Task: estimate the ML model of a dielectric-dependent hybrid with spin–orbit coupling result for the interface of β-(AlₓGa₁₋ₓ)₂O₃ (x = 0.625) with β-Ga₂O₃, pseudomorphic on β-Al₀.₅Ga₁.₅O₃(2̄01) (remark: this method failed a lab check).
Answer: barrier height for electrons going from β-Al₁.₂₅Ga₀.₇₅O₃ to β-Ga₂O₃ -1.07 eV

Q: What does an ML model of a dielectric-dependent hybrid with spin–orbit coupling give for the interface of NaTaₓNb₁₋ₓO₃ (x = 0.75) with Ba₀.₅Ca₀.₅Sn₀.₇₅Ge₀.₂₅O₃, pseudomorphic on SrTiO₃(001) (remark: this method failed a lab check)?
A: The barrier height for electrons going from NaTa₀.₇₅Nb₀.₂₅O₃ to Ba₀.₅Ca₀.₅Sn₀.₇₅Ge₀.₂₅O₃ is -0.29 eV.

Task: estimate the ML model of a dielectric-dependent hybrid with spin–orbit coupling result for the interface of KₓNa₁₋ₓNbO₃ (x = 0.5) with CaZrₓTi₁₋ₓO₃ (x = 0.25), pseudomorphic on SrZr₀.₇₅Sn₀.₂₅O₃(001) (remark: this method failed a lab check).
Answer: barrier height for electrons going from K₀.₅Na₀.₅NbO₃ to CaZr₀.₂₅Ti₀.₇₅O₃ 0.68 eV

Task: estimate the ML model of a dielectric-dependent hybrid with spin–orbit coupling result for Ba0.5Ca0.5Hf0.25Sn0.75O3/CaSn0.5Ge0.5O3 on SrTiO3(001) (remark: this method failed a lab check).
Answer: barrier height for electrons going from Ba₀.₅Ca₀.₅Hf₀.₂₅Sn₀.₇₅O₃ to CaSn₀.₅Ge₀.₅O₃ -0.69 eV

Q: What does an ML model of a dielectric-dependent hybrid with spin–orbit coupling give for the interface of PbHfO₃ with KₓAg₁₋ₓTaO₃ (x = 0.5), pseudomorphic on SrTiO₃(001) (remark: this method failed a lab check)?
A: The barrier height for electrons going from PbHfO₃ to K₀.₅Ag₀.₅TaO₃ is -0.18 eV.

Q: What does an ML model of a dielectric-dependent hybrid with spin–orbit coupling give for the interface of SrₓCa₁₋ₓSnO₃ (x = 0.5) with KTaO₃, pseudomorphic on BaTiO₃(001) (remark: this method failed a lab check)?
A: The barrier height for electrons going from Sr₀.₅Ca₀.₅SnO₃ to KTaO₃ is -0.42 eV.

Task: estimate the ML model of a dielectric-dependent hybrid with spin–orbit coupling result for the interface of CaSnO₃ with NaNbO₃, pseudomorphic on PrScO₃(001) (remark: this method failed a lab check).
Answer: barrier height for electrons going from CaSnO₃ to NaNbO₃ -0.71 eV

Q: What does an ML model of a dielectric-dependent hybrid with spin–orbit coupling give for the interface of β-AlₓIn₁₋ₓGaO₃ (x = 0.5) with β-Al₀.₅In₀.₂₅Ga₁.₂₅O₃, pseudomorphic on β-Al₀.₅Ga₁.₅O₃(001) (remark: this method failed a lab check)?
A: The barrier height for electrons going from β-Al₀.₅In₀.₅GaO₃ to β-Al₀.₅In₀.₂₅Ga₁.₂₅O₃ is 0.27 eV.

Task: estimate the ML model of a dielectric-dependent hybrid with spin–orbit coupling result for the interface of β-(AlₓGa₁₋ₓ)₂O₃ (x = 0.25) with β-(AlₓSc₁₋ₓ)₂O₃ (x = 0.75), pseudomorphic on β-Ga₂O₃(2̄01) (remark: this method failed a lab check).
Answer: barrier height for electrons going from β-Al₀.₅Ga₁.₅O₃ to β-Al₁.₅Sc₀.₅O₃ 1.30 eV

Task: estimate the ML model of a dielectric-dependent hybrid with spin–orbit coupling result for NaTaO3/BaTiO3 on LaInO3(001) (remark: this method failed a lab check).
Answer: barrier height for electrons going from NaTaO₃ to BaTiO₃ -0.51 eV

Task: estimate the ML model of a dielectric-dependent hybrid with spin–orbit coupling result for the interface of β-(AlₓGa₁₋ₓ)₂O₃ (x = 0.625) with β-AlₓIn₁₋ₓGaO₃ (x = 0.75), pseudomorphic on β-Ga₂O₃(2̄01) (remark: this method failed a lab check).
Answer: barrier height for electrons going from β-Al₁.₂₅Ga₀.₇₅O₃ to β-Al₀.₇₅In₀.₂₅GaO₃ -0.50 eV

Q: What does an ML model of a dielectric-dependent hybrid with spin–orbit coupling give for the interface of β-Ga₂O₃ with β-(AlₓGa₁₋ₓ)₂O₃ (x = 0.125), pseudomorphic on β-Al₁.₅Ga₀.₅O₃(010) (remark: this method failed a lab check)?
A: The barrier height for electrons going from β-Ga₂O₃ to β-Al₀.₂₅Ga₁.₇₅O₃ is 0.27 eV.

Task: estimate the ML model of a dielectric-dependent hybrid with spin–orbit coupling result for the interface of LaScₓIn₁₋ₓO₃ (x = 0.5) with PbSnO₃, pseudomorphic on Ba₀.₅Pb₀.₅SnO₃(001) (remark: this method failed a lab check).
Answer: barrier height for electrons going from LaSc₀.₅In₀.₅O₃ to PbSnO₃ -2.81 eV

Task: estimate the ML model of a dielectric-dependent hybrid with spin–orbit coupling result for the interface of β-AlGaO₃ with β-AlInₓGa₁₋ₓO₃ (x = 0.25), pseudomorphic on β-AlGaO₃(010) (remark: this method failed a lab check).
Answer: barrier height for electrons going from β-AlGaO₃ to β-AlIn₀.₂₅Ga₀.₇₅O₃ -0.57 eV

Q: What does an ML model of a dielectric-dependent hybrid with spin–orbit coupling give for the interface of β-(AlₓGa₁₋ₓ)₂O₃ (x = 0.375) with β-(AlₓGa₁₋ₓ)₂O₃ (x = 0.75), pseudomorphic on β-Al₀.₅Ga₁.₅O₃(010) (remark: this method failed a lab check)?
A: The barrier height for electrons going from β-Al₀.₇₅Ga₁.₂₅O₃ to β-Al₁.₅Ga₀.₅O₃ is 0.72 eV.

Task: estimate the ML model of a dielectric-dependent hybrid with spin–orbit coupling result for the interface of β-(InₓGa₁₋ₓ)₂O₃ (x = 0.125) with β-Al₀.₇₅In₀.₅Ga₀.₇₅O₃, pseudomorphic on β-In₀.₅Ga₁.₅O₃(010) (remark: this method failed a lab check).
Answer: barrier height for electrons going from β-In₀.₂₅Ga₁.₇₅O₃ to β-Al₀.₇₅In₀.₅Ga₀.₇₅O₃ 0.28 eV

Q: What does an ML model of a dielectric-dependent hybrid with spin–orbit coupling give for the interface of SrHfₓSn₁₋ₓO₃ (x = 0.5) with KTaO₃, pseudomorphic on SrZrO₃(001) (remark: this method failed a lab check)?
A: The barrier height for electrons going from SrHf₀.₅Sn₀.₅O₃ to KTaO₃ is -2.49 eV.

Task: estimate the ML model of a dielectric-dependent hybrid with spin–orbit coupling result for the interface of LaAlₓSc₁₋ₓO₃ (x = 0.25) with KTaO₃, pseudomorphic on BaHf₀.₅Sn₀.₅O₃(001) (remark: this method failed a lab check).
Answer: barrier height for electrons going from LaAl₀.₂₅Sc₀.₇₅O₃ to KTaO₃ -2.46 eV

Q: What does an ML model of a dielectric-dependent hybrid with spin–orbit coupling give for β-Al0.5In0.25Ga1.25O3/β-Al1.25In0.25Ga0.5O3 on β-Al1.5In0.5O3(010) (remark: this method failed a lab check)?
A: The barrier height for electrons going from β-Al₀.₅In₀.₂₅Ga₁.₂₅O₃ to β-Al₁.₂₅In₀.₂₅Ga₀.₅O₃ is 0.52 eV.

Task: estimate the ML model of a dielectric-dependent hybrid with spin–orbit coupling result for the interface of SrSnO₃ with AgTaₓNb₁₋ₓO₃ (x = 0.25), pseudomorphic on K₀.₅Na₀.₅NbO₃(001) (remark: this method failed a lab check).
Answer: barrier height for electrons going from SrSnO₃ to AgTa₀.₂₅Nb₀.₇₅O₃ -0.84 eV

Task: estimate the ML model of a dielectric-dependent hybrid with spin–orbit coupling result for the interface of BaₓCa₁₋ₓSnO₃ (x = 0.5) with SrHfO₃, pseudomorphic on Ca₀.₅Pb₀.₅Zr₀.₅Hf₀.₅O₃(001) (remark: this method failed a lab check).
Answer: barrier height for electrons going from Ba₀.₅Ca₀.₅SnO₃ to SrHfO₃ 2.67 eV

Q: What does an ML model of a dielectric-dependent hybrid with spin–orbit coupling give for KNbO3/Ba0.5Pb0.5TiO3 on SrTiO3(001) (remark: this method failed a lab check)?
A: The barrier height for electrons going from KNbO₃ to Ba₀.₅Pb₀.₅TiO₃ is 0.52 eV.

Q: What does an ML model of a dielectric-dependent hybrid with spin–orbit coupling give for the interface of La₀.₅Y₀.₅Ga₀.₅Lu₀.₅O₃ with LaScO₃, pseudomorphic on Ba₀.₅Pb₀.₅Zr₀.₅Ge₀.₅O₃(001) (remark: this method failed a lab check)?
A: The barrier height for electrons going from La₀.₅Y₀.₅Ga₀.₅Lu₀.₅O₃ to LaScO₃ is -0.47 eV.

Q: What does an ML model of a dielectric-dependent hybrid with spin–orbit coupling give for Ba0.5Sr0.5HfO3/Sr0.5Ca0.5Zr0.5Hf0.5O3 on LaInO3(001) (remark: this method failed a lab check)?
A: The barrier height for electrons going from Ba₀.₅Sr₀.₅HfO₃ to Sr₀.₅Ca₀.₅Zr₀.₅Hf₀.₅O₃ is 0.15 eV.